Surrogate-model predictions

Task: estimate the ML-predicted r2SCAN+rVV10 result for FeSe2(101) covered by Ta(110) (remark: this method failed a lab check: work of separation).
Answer: work of separation 3.2 J/m²